A fitted model's guesses (not simulated directly):

According to ML-PBEsol with spin–orbit coupling, Bi$_{3}$ScSn$_{2}$ [R$\bar{3}$m, No. 166] has a bulk resistivity at room temperature of 40.8 μΩ cm.
At the ML-r²SCAN level, CuPSiTi [P4/nmm, No. 129] shows a bulk resistivity at room temperature of 18.1 μΩ cm.
At the ML-r²SCAN level, CaInLa [P$\bar{6}$2m, No. 189] shows a bulk resistivity at room temperature of 102 μΩ cm.
According to ML-PBEsol, NpS$_{3}$ [Pm$\bar{3}$m, No. 221] has a bulk resistivity at room temperature of 51 μΩ cm.
At the ML-r²SCAN level, B$_{4}$Cu$_{3}$Ir$_{12}$Zn [P4/nmm, No. 129] shows a bulk resistivity at room temperature of 26.5 μΩ cm.
According to ML-PBEsol with spin–orbit coupling, AuBi$_{4}$NiSn$_{2}$ [P2$_{1}$/m, No. 11] has a bulk resistivity at room temperature of 42.4 μΩ cm.
At the ML-PBEsol level, Hf$_{2}$Mg$_{6}$Si$_{5}$Ta$_{5}$Ti$_{6}$ [P3m1, No. 156] shows a bulk resistivity at room temperature of 54 μΩ cm.
At the ML-r²SCAN level, Au$_{3}$Dy$_{3}$Gd$_{2}$Hg$_{10}$La$_{3}$ [Pm, No. 6] shows a bulk resistivity at room temperature of 76 μΩ cm.
At the ML-r²SCAN level, CeP [Im$\bar{3}$m, No. 229] shows a bulk resistivity at room temperature of 36.2 μΩ cm.
According to ML-r²SCAN, Ga$_{2}$Pd$_{2}$Sm [I4/mmm, No. 139] has a bulk resistivity at room temperature of 25.9 μΩ cm.
According to ML-r²SCAN, Mo3Os2W3 [P42/mmc] has a bulk resistivity at room temperature of 25.6 μΩ cm.
According to ML-r²SCAN, La2Ni3Ir [R-3m] has a bulk resistivity at room temperature of 42.9 μΩ cm.
According to ML-PBEsol with spin–orbit coupling, LiMn3BeAg9 [Imm2] has a bulk resistivity at room temperature of 17.2 μΩ cm.
According to ML-r²SCAN, Be$_{4}$GePt [F$\bar{4}$3m, No. 216] has a bulk resistivity at room temperature of 26.8 μΩ cm.
At the ML-r²SCAN level, SrSnP [P4/nmm] shows a bulk resistivity at room temperature of 44.5 μΩ cm.
According to ML-r²SCAN, CoHf$_{2}$N$_{4}$ [Fd$\bar{3}$m, No. 227] has a bulk resistivity at room temperature of 70 μΩ cm.